Surrogate-model predictions

Q: What does ML-r²SCAN+rVV10 give for the face-centered cubic Ac (100)/cubic RbF (100) interface (remark: this method failed a lab check: work of separation)?
A: The work of separation (WoS) is 0.54 J/m2.

Q: What does ML-r²SCAN+rVV10 give for the cubic SnF3 (100)/antifluorite K2S (111) interface?
A: The work of separation (WoS) is 0.45 J/m2.

Task: estimate the ML-r²SCAN+rVV10 result for the trigonal AgScSe2 (0001)/monoclinic Ag2SiS3 (10-1) interface.
Answer: work of separation (WoS) 0.71 J/m2

Q: What does ML-r²SCAN+rVV10 give for the tetragonal TlSe (100)/hexagonal SrIn2P2 (0001) interface?
A: The work of separation (WoS) is 1.24 J/m2.

Q: What does ML-r²SCAN+rVV10 give for the cubic TiRu (100)/tetragonal Nb3B2 (110) interface?
A: The work of separation (WoS) is 4.86 J/m2.

Task: estimate the ML-r²SCAN+rVV10 result for the CsCl-type TbMg (100)/hexagonal Ta5N6 (0001) interface.
Answer: work of separation (WoS) 3.04 J/m2

Task: estimate the ML-r²SCAN+rVV10 result for the tetragonal ZrH2 (101)/tetragonal Si3Ge (210) [diamond structure (310)] interface (remark: this method failed a lab check: work of separation).
Answer: work of separation (WoS) 1.9 J/m2

Q: What does ML-r²SCAN+rVV10 give for the D019 Ti3Al (0001)/body-centered cubic W (111) interface?
A: The work of separation (WoS) is 4.79 J/m2.

Task: estimate the ML-r²SCAN+rVV10 result for the cubic antiperovskite Sr3BiN (110)/cubic ZrO2 (110) interface.
Answer: work of separation (WoS) 1.01 J/m2

Task: estimate the ML-r²SCAN+rVV10 result for the tetragonal SrHCl (001)/rhombohedral AgScO2 (01-12) interface.
Answer: work of separation (WoS) 0.4 J/m2

Q: What does ML-r²SCAN+rVV10 give for Pnma PtGe(011) on P63/mmc WB2(0001)?
A: The work of separation (WoS) is 3.6 J/m2.

Task: estimate the ML-r²SCAN+rVV10 result for Pb(111) on LaScO3(001) (orthorhombic perovskite structure) (remark: this method failed a lab check: a work of adhesion's change between two substrates).
Answer: interfacial cleavage energy 0.59 J/m2